Q: What does ML-r²SCAN+rVV10 give for a-Se-P-B (29 at.% P and 19 at.% B, balance Se) (remark: a learned potential made the glass)?
A: The tensile modulus is 20 GPa.

Task: estimate the ML-r2SCAN result for ZnAlPS in R3m.
Answer: static k value 9